{"compound": "Cs3La8B18", "space_group": "R-3m", "method": "ML-r2SCAN+rVV10", "predicted E_gap [eV]": 0.00}
{"compound": "Sc4Ag2Ir", "space_group": "R-3m, no. 166", "method": "ML-r2SCAN meta-GGA", "predicted E_gap [eV]": 0.00}